Estimated by a model fitted to DFT

C2/m CoGe(001) on Pm-3m KMnF3(100) was studied in ML-predicted r2SCAN+rVV10 (remark: this method failed a lab check: work of separation), where its W_sep equals 1.3 J/m2.

Within ML-predicted r2SCAN+rVV10, CdZnTe2(100) [zincblende (110)]/LaP(100) is found to have a W_sep of 0.8 J/m2.

Hf2Ge(112)/La2O2S(0001) was studied in ML-predicted r2SCAN+rVV10 (remark: this method failed a lab check: work of separation), where its W_sep equals 1.6 J/m2.

RbTmS2(10-14)/Ge2ON2(110) was studied in ML-predicted r2SCAN+rVV10, where its W_sep equals 1.1 J/m2.

Cu2GeTe3(010)/NiSb(10-11) was studied in ML-predicted r2SCAN+rVV10, where its W_sep equals 1.2 J/m2.

Within ML-predicted r2SCAN+rVV10, AlF3(01-12)/Ca2GeO4(010) is found to have a W_sep of 0.9 J/m2.

LaH2(111)/Cs2O(0001) was studied in ML-predicted r2SCAN+rVV10 (remark: this method failed a lab check: work of separation), where its W_sep equals 0.3 J/m2.

Within ML-predicted r2SCAN+rVV10, Nb2Se9(001)/KHoS2(10-14) is found to have a W_sep of 0.4 J/m2.

Cr2AlC(0001)/CsS(010) was studied in ML-predicted r2SCAN+rVV10 (remark: this method failed a lab check: work of separation), where its W_sep equals 1.6 J/m2.

Within ML-predicted r2SCAN+rVV10, Ba2ZnSb2(110)/Li3N(10-10) is found to have a W_sep of 0.7 J/m2.

BaCu2O2(001)/KH(100) was studied in ML-predicted r2SCAN+rVV10, where its W_sep equals 1.2 J/m2.

cubic GeTe(110)/TlCl(100) was studied in ML-predicted r2SCAN+rVV10, where its W_sep equals 0.2 J/m2.

Imm2 Cu2SnTe3(010) on P213 FeSi(110) was studied in ML-predicted r2SCAN+rVV10 (remark: this method failed a lab check: work of separation), where its W_sep equals 2 J/m2.

Within ML-predicted r2SCAN+rVV10, Bi2Ir2O7(100)/HfSi(210) is found to have a W_sep of 3 J/m2.

SnO(001)/Ag2ZnSnS4(001) was studied in ML-predicted r2SCAN+rVV10, where its W_sep equals 0.6 J/m2.

C2/c Ta6S(10-1) on Pm-3m TbZn(110) was studied in ML-predicted r2SCAN+rVV10, where its W_sep equals 3 J/m2.

the MgF2(100) (rutile type)–Pd(111) interface was studied in ML-predicted r2SCAN+rVV10 (remark: this method failed a lab check: a work of adhesion's change between two substrates), where its W_sep equals 0.5 J/m2.

Within ML-predicted r2SCAN+rVV10, Sc2C(0001)/GaAs(110) (remark: this method failed a lab check: work of separation) is found to have a W_sep of 2.4 J/m2.

IrAs3(110)/LiI(110) was studied in ML-predicted r2SCAN+rVV10, where its W_sep equals 0.8 J/m2.

Pnma Ni2Si(100) on Cmcm SrSn(111) was studied in ML-predicted r2SCAN+rVV10, where its W_sep equals 2.1 J/m2.

Within ML-predicted r2SCAN+rVV10, Fm-3m NaBr(110) on P21/c Ca3WO6(10-1) is found to have a W_sep of 1 J/m2.

TaSi2(0001)/HfRu(111) was studied in ML-predicted r2SCAN+rVV10, where its W_sep equals 5.1 J/m2.

Within ML-predicted r2SCAN+rVV10, AuSn(10-11)/MgCl2(0001) (remark: this method failed a lab check: work of separation) is found to have a W_sep of 0.2 J/m2.

Zn(0001)/PdHg(101) was studied in ML-predicted r2SCAN+rVV10, where its W_sep equals 1.7 J/m2.